Estimates for ideal, clean interfaces

We ran ML-estimated r²SCAN+rVV10 on Pnma GdScO3(100) on P-43m Cu3NbS4(110) and found that its work of interfacial separation is 1.18 J m⁻².
We ran ML-estimated r²SCAN+rVV10 on Nb₂Se₃ (101̄) (P2₁/m)/NiMnSb (110) (F4̄3m) and found that its work of interfacial separation is 1.01 J m⁻².
When Ba₃SnO (110) (Pm3̄m)/NdCd (110) (Pm3̄m) is calculated with ML-estimated r²SCAN+rVV10, the work of interfacial separation is 1.05 J m⁻².
When AuSn (0001) (P6₃/mmc)/TbTe (100) (Fm3̄m) is calculated with ML-estimated r²SCAN+rVV10, the work of interfacial separation is 1.5 J m⁻².
We ran ML-estimated r²SCAN+rVV10 on YSi₂ (101̄1) (P6/mmm)/Ti₅Al₂C₃ (0001) (R3̄m) and found that its work of interfacial separation is 3.42 J m⁻².
We ran ML-estimated r²SCAN+rVV10 on Fm-3m Li2S(110) on Pnnm InS(100) and found that its work of interfacial separation is 0.78 J m⁻².
We ran ML-estimated r²SCAN+rVV10 on MgAg (110) (Pm3̄m)/LaTe (100) (Fm3̄m) and found that its work of interfacial separation is 1.1 J m⁻².
We ran ML-estimated r²SCAN+rVV10 on Ti₂N (111) (P4₂/mnm)/In (101) (I4/mmm) and found that its work of interfacial separation is 2.44 J m⁻².
We ran ML-estimated r²SCAN+rVV10 on Fe₃Al₂Si₄ (001) (Cmcm)/NaYS₂ (0001) (R3̄m) (remark: this method failed a lab check: work of separation) and found that its work of interfacial separation is 0.4 J m⁻².
When a Ni (111) coating on Ti-ended Ti₂AlN (0001) is calculated with ML-estimated r²SCAN+rVV10 (remark: this method has passed no lab check, and failed one on pairs that react), the work of separation (WoS) is 5.64 J m⁻².
We ran ML-estimated r²SCAN+rVV10 on I4/mcm Hf2Ge(112) on P63mc BeO(0001)B (remark: this method failed a lab check: work of separation) and found that its work of interfacial separation is 1.74 J m⁻².
We ran ML-estimated r²SCAN+rVV10 on Pm-3m CsAu(110) on P-3m1 MgI2(0001) and found that its work of interfacial separation is 0.25 J m⁻².
When P63/mmc Ru(10-11) on Pm-3m ScPd3(111) is calculated with ML-estimated r²SCAN+rVV10, the work of interfacial separation is 4.33 J m⁻².
We ran ML-estimated r²SCAN+rVV10 on W₂C (101) (Pbcn)/Nb₃Ge (111) (Pm3̄n) and found that its work of interfacial separation is 5.23 J m⁻².
When Ir (111) (Fm3̄m)/Nb₂O₅ (100) (C2/c) is calculated with ML-estimated r²SCAN+rVV10 (remark: this method failed a lab check: work of separation), the work of interfacial separation is 1.69 J m⁻².
When Ga₃PO₇ (112̄0) (R3m)/CaO₂ (001) (I4/mmm) is calculated with ML-estimated r²SCAN+rVV10, the work of interfacial separation is 1.49 J m⁻².
We ran ML-estimated r²SCAN+rVV10 on ZrB₁₂ (110) (Fm3̄m)/ZrGe (010) (Pnma) and found that its work of interfacial separation is 3.22 J m⁻².
We ran ML-estimated r²SCAN+rVV10 on Lu₂Si₂O₇ (010) (C2/m)/BaCl₂ (100) (Pnma) and found that its work of interfacial separation is 0.69 J m⁻².
We ran ML-estimated r²SCAN+rVV10 on I4/mcm TiSb2(112) on Pnma CaSc2O4(100) (remark: this method failed a lab check: work of separation) and found that its work of interfacial separation is 0.94 J m⁻².
We ran ML-estimated r²SCAN+rVV10 on NiSb (101̄1) (P6₃/mmc)/VB₂ (101̄2) (P6/mmm) and found that its work of interfacial separation is 3.6 J m⁻².
We ran ML-estimated r²SCAN+rVV10 on SiSe₂ (010) (Ibam)/LuNiSb (110) (F4̄3m) and found that its work of interfacial separation is 0.75 J m⁻².
When ThTe (111) (Pm3̄m)/LaAlO₃ (110) (Pm3̄m) is calculated with ML-estimated r²SCAN+rVV10 (remark: this method failed a lab check: work of separation), the work of interfacial separation is 1.76 J m⁻².
We ran ML-estimated r²SCAN+rVV10 on PtGe (001) (Pnma)/Cu₂CdSiTe₄ (103) (I4̄2m) (remark: this method failed a lab check: work of separation) and found that its work of interfacial separation is 1.06 J m⁻².
When Th (110) (Fm3̄m)/CdBr₂ (0001) (P6₃mc) is calculated with ML-estimated r²SCAN+rVV10 (remark: this method failed a lab check: work of separation), the work of interfacial separation is 1.35 J m⁻².
We ran ML-estimated r²SCAN+rVV10 on TbZn (110) (Pm3̄m)/BaPd (010) (Cmcm) and found that its work of interfacial separation is 1.3 J m⁻².
When P4/mmm CuAu(110) on P3121 IrGe4(0001) is calculated with ML-estimated r²SCAN+rVV10, the work of interfacial separation is 2.32 J m⁻².
When NbGa₃ (101) (I4/mmm)/GaAsO₄ (011̄2) (P3₁21) is calculated with ML-estimated r²SCAN+rVV10 (remark: this method failed a lab check: work of separation), the work of interfacial separation is 1.6 J m⁻².
We ran ML-estimated r²SCAN+rVV10 on Ta (110) (Im3̄m)/NbP (001) (I4₁md) and found that its work of interfacial separation is 4.87 J m⁻².
When Ag₂F (011̄1) (P3̄m1)/AgCu₂PS₄ (010) (Pmn2₁) is calculated with ML-estimated r²SCAN+rVV10 (remark: this method failed a lab check: work of separation), the work of interfacial separation is 0.74 J m⁻².
We ran ML-estimated r²SCAN+rVV10 on ZrTe (101̄0) (P6̄m2)/PtS (110) (P4₂/mmc) (remark: this method failed a lab check: work of separation) and found that its work of interfacial separation is 0.76 J m⁻².
When LaTe (100) (Fm3̄m)/Tl (0001) (P6₃/mmc) is calculated with ML-estimated r²SCAN+rVV10, the work of interfacial separation is 0.87 J m⁻².
When HfC (100) (Fm3̄m)/TaSb₂ (101̄) (C2/m) is calculated with ML-estimated r²SCAN+rVV10, the work of interfacial separation is 0.87 J m⁻².